Estimates, from a fitted model

For each compound: ML-estimated Debye temperature [K]; ML-estimated volume modulus [gigapascals]; ML-estimated Hill shear modulus [GPa]
TmSi2Tl2: 200, 64, 28.7
GeH$_{6}$C$_{2}$Se: 210, 7.8, 4.96
La$_{4}$HfSn$_{2}$Ge$_{5}$: 260, 72, 41.5
GaSiTe$_{3}$: 180, 32.9, 15.7
MoGaRh$_{2}$: 370, 225, 99
Dy2Co2Ti (space group Immm): 230, 82, 28.9
Li0.88Nb3O0.47B3.53: 670, 226, 151
Ti$_{2}$AlC$_{0.22}$N$_{0.78}$: 720, 167, 119
Co$_{2}$In$_{9}$Sr: 210, 61, 30.3
SmCo₂Ga₉: 320, 92, 52
Ti$_{4}$Os$_{2}$O: 370, 261, 99
InBMo: 420, 179, 97
TaMgO2: 530, 215, 133
Ti$_{3}$NiV$_{12}$: 370, 157, 42.1
Ho$_{2}$Ni$_{0.95}$Si$_{2.655}$P$_{0.295}$: 420, 116, 73
ZnGeF$_{4}$: 280, 33.6, 18.4